{"formula": "largely disordered PtY on amorphous Al2O3 with 4.5 O/nm² between them", "xc": "ML-r2SCAN meta-GGA", "remark": "a learned potential made the glass", "unrelaxed work of separation [J/m²]": 3.28}
{"formula": "amorphous Si-Ti-O-N (cation ratio Si:Ti = 90:10, N/(N+O) = 0.05)", "xc": "ML-r2SCAN meta-GGA", "remark": "a learned potential made the glass", "energy of formation per atom [eV per atom]": -2.82}